Estimates, from a fitted model

Columns: ML-estimated total thermal conductivity [W/m·K]; ML-estimated energy of formation [eV/atom]; ML-estimated bulk modulus B [GPa]
BiHSeO (P4/nmm, no. 129): 1.10 -0.72 53
Sb3.37As0.63: 9.3 -0.03 41.0
Cu1.7Ni0.3Sn: 55 -0.10 108
Ir2O5: 50 -0.72 243
PbC: 33.5 0.92 92
Sn3NiP4: 15.4 -0.20 79
Si3ScP4: 12.7 -0.56 57
Mn9Ga2Ge8H8O32: 2.83 -1.87 103